* Al₀.₆₂₅Ga₀.₃₇₅As₀.₈₇₅P₀.₁₂₅/InP heterostructure (substrate: Hg₀.₅Mg₀.₅S(110)): ML-HSE06+SOC (remark: this method failed a lab check) VBM of Al₀.₆₂₅Ga₀.₃₇₅As₀.₈₇₅P₀.₁₂₅ relative to InP 0.11 eV